{"formula": "orthorhombic Mn₅As₄O", "sg": "Immm, #71", "xc": "ML-r²SCAN+rVV10", "plasma frequency [eV]": 3.50}
{"formula": "Zn3BeTe4", "sg": "I-42m", "xc": "ML-HSEsol", "static dielectric constant": 9.5}
{"formula": "Ca2SnTe4", "sg": "Pnma", "case": "(100) surface", "xc": "an ML model of the study of adsorption in HSE06 (starting from r²SCAN's structures)", "adsorption energy of S by HSE06 [eV]": 0.25}
{"formula": "Sr₀.₅Ba₀.₅TiO₃/LaScO₃ heterostructure (substrate: K₀.₅Ag₀.₅NbO₃(001))", "xc": "an ML model of a dielectric-dependent hybrid + spin-orbit coupling", "remark": "this method failed a lab check", "electron barrier from the first layer into the second [eV]": 2.70}
{"formula": "monoclinic rubidium lithium zirconium sulfide Rb₂Li₂ZrS₄", "sg": "C2/m, #12", "case": "Zr vacancy, in the growth regime where the defect forms most readily", "xc": "ML-r²SCAN with HSE06 band edges", "remark": "further charges may be stable", "formation energy with Fermi level in mid gap [eV]": 2.38}
{"formula": "(010) orthorhombic ordered MgSe₀.₅S₀.₅ surface", "sg": "Pmn2₁, #31", "case": "from the bulk band edges", "xc": "ML-HSE06", "ionization potential [eV]": 7.01}
{"formula": "triclinic potassium lutetium bismuth oxide KLu₁₀Bi₃O₂₁", "sg": "P1̄, #2", "xc": "ML-r2SCAN", "hole mass [m_e]": 6.7}
{"formula": "Pm3̄m PrB₆ (111) on Pnma MoO₃ (100)", "xc": "ML-r²SCAN+rVV10 with HSE06 band edges", "remark": "this method failed a lab check; 4f levels left out", "electron barrier [eV]": 0.25}
{"formula": "rhombohedral TiRb₂SeS₂", "sg": "R3̄, #148", "xc": "ML-r²SCAN+rVV10", "hole mass [m_e]": 1.65}
{"formula": "orthorhombic CdK₂GeTe₂S₂", "sg": "Fmm2, #42", "xc": "ML-r²SCANh", "estimated band gap [eV]": 1.98}
{"formula": "orthorhombic intermetallic La₂Pd₃Ag", "sg": "Pnma, #62", "xc": "ML-r2SCAN", "bulk modulus [GPa]": 82}
{"formula": "monoclinic C₆H₅OF", "sg": "P2₁, #4", "xc": "ML-r²SCAN+rVV10", "remark": "without LO-TO splitting", "highest zone-center phonon frequency [cm⁻¹]": 3226}